Properties predicted by machine learning for materials that may not exist:

Calculations on MgNiO₇P₂ [C2, no. 5] with ML-hybrid DFT (HSE06) yield an electronic contribution to the dielectric constant of 2.85. With ML-r²SCAN+U, we obtain for Li2CrVO4 [P2/m] an electronic contribution to the dielectric constant of 4.67.